Q: What does ML-r2SCAN+rVV10 give for the (0 1 0) face of monoclinic CaCd3Si4As8 (No. 7)?
A: The surface energy γ is 0.7 J/m².

Q: What does ML-r2SCAN+rVV10 give for the (0 0 1) face of tetragonal NaP7 (No. 142)?
A: The valence band maximum below the vacuum level is 5.3 eV.